Please note that all values here are machine-learned estimates of the indicated method's results, not actual calculations or measurements. Some random noise has been added.

If you need the binding energy (positive if they attract) (between neutral defects) for the B interstitial paired with the Co interstitial (Bᵢ–Coᵢ) in zincblende Si₀.₅Ge₀.₅ (F-43m, #216, an ordered alloy), ML-estimated HSE gives 2.25 eV.
ML-estimated HSE | the F_O-Ni_i associate in cassiterite (SnO2) | binding energy for neutral pair from neutral constituents (positive = bound) | 0.27 eV
ML-estimated r²SCAN | the chromium interstitial at an interface site in the Sc/Si (001) stack (remark: an idealized interface) | segregation energy (final minus initial energy as the dopant leaves the semiconductor interior for the best interface site) | -1.9 eV
Our ML-estimated r²SCAN estimate of the dopant segregation energy (positive if the dopant prefers the semiconductor interior to every interface site) for one tin atom in place of a host Ge atom at the boundary between Ge (111) and a film of VSn₂ (relaxed from COD 1528218) (remark: an idealized interface) is -0.58 eV.
The work of separation (relaxed, with the impurity staying on whichever surface gives the lower energy) that ML-estimated r²SCAN+rVV10 assigns to the TiN (001)-on-PtSi (111) interface carrying 1/3 ML of sulfur (remark: this method has passed no lab check, and failed one on pairs that react) is 1.5 J m⁻².
In the case of the Al-Co pair (Al_i–Co_i) in CdTe, the association energy (neutral pair from neutral constituents, positive if bound) from ML-estimated HSE is 2.32 eV.
Result for Cu (001) bonded to TiSi-terminated Ti₅Si₃ (101̄1) with chlorine at an areal density of 4.1 nm^-2 in between (remark: not checked against measurements), ML-estimated r²SCAN level, relaxed work of separation (cost per unit area of detaching the film, with the impurity on the more favourable face): 1.0 J m⁻².
The ML-estimated HSE result for the binding energy Eb (neutral pair from neutral constituents, positive = bound) of a vacancy of Ge next to interstitial Cr in zinc-blende SiGe (F-43m, an ordered alloy) is 3.1 eV.
For an O–Nb defect pair (O(i)–Nb(Ga)) in zinc-blende GaAs (F-43m), we find the ML-estimated HSE complex binding energy for neutral defects (> 0 is attractive) to be 2.3 eV.
With the ML-estimated r²SCAN functional, the impurity-modified work of separation for the Au (111)/Mo-terminated Mo₂B (001) stack with 3/4 ML of sulfur between the layers (remark: not checked against measurements) works out to 0.2 J m⁻².
When interstitial vanadium held at a cluster of two Se substituted next to a vacancy in diamond-cubic Ge (Fd-3m) (remark: all defects neutral) is treated with ML-estimated HSE, the interstitial-to-cluster binding energy is about 2.14 eV.
The table lists the ML-estimated HSE interstitial-to-cluster binding energy for the defect in Si made by adding an extra chromium atom between lattice sites to a monovacancy with four Sb substituted in its first shell (remark: all defects neutral) as 1.4 eV.
